Neural-network predictions for possibly hypothetical materials (not first-principles results)

formula; space group; method; remark; result
amorphous Cr59Ta22La19 oxide; -; ML-r²SCAN with HSE06's shift; "a learned potential made the glass; this method failed a lab check"; predicted optical band gap (Tauc) 4.0 eV
SnBrF3; P-6m2; ML-PBE0; without LO-TO splitting; highest Γ-point phonon frequency 579 cm^-1
Co (0001)/single-layer α-In2Se3 (octahedral In down) contact; -; ML-r²SCAN+rVV10 with HSE06 band edges; this method failed a lab check; φ_Bn -0.3 eV
Mg3Pd2IrCo3; P-62m; ML-r2SCAN meta-GGA; -; bulk modulus B 128 GPa